Machine-learning estimates, not calculations

With estimated HSE06, we obtain for the nearest-neighbour pair of the Ca_Zr substitutional defect and the Zr vacancy in monoclinic ZrO2 a binding energy (positive if they attract) (Ca_Zr(0) + v_Zr(0) → Ca_Zr–v_Zr(0)) of 1.23 eV.

Calculations on the first-neighbour pair formed by interstitial K and a single O atom replacing As in zinc-blende BAs with estimated HSE06 yield a binding energy (positive if they attract) (Fermi level at mid-gap) of 0.93 eV.

Calculations on Si in place of one O atom next to substitutional Ti on the In sublattice in bixbyite In2O3 (Ia-3) with surrogate HSE06 yield a fixed-charge binding energy for Si_O(-1) + Ti_In(+1) → Si_O–Ti_In(0) of 0.84 eV.

Calculations on migration of interstitial Sb in YOF (R-3m) (rhombohedral, charge -1) with estimated r2SCAN yield a rate-limiting migration barrier of 1.2 eV.

With ML-estimated HSE06, we obtain for a single B atom replacing Hf next to one Re atom in place of a host Hf atom in polar orthorhombic HfO2 a binding energy (positive if they attract) (Fermi level at the host's own trapped hole's level) of 0.12 eV.

With surrogate HSE06, we obtain for Al on the Ga site paired with Ba substituting for Ga in wurtzite GaN a binding energy (positive if they attract) (between neutral defects) of 0.21 eV.

With ML-estimated HSE06, we obtain for the F_O-W_Cu pair in cuprite (Cu2O) (remark: shallow levels aren't counted) a ε(+1/0) − E_V of 0.22 eV.

Calculations on one Na atom in an interstitial position and the F_i defect side by side in silicon with ML-HSE06 yield a binding energy with pair and constituents neutral of 1.5 eV.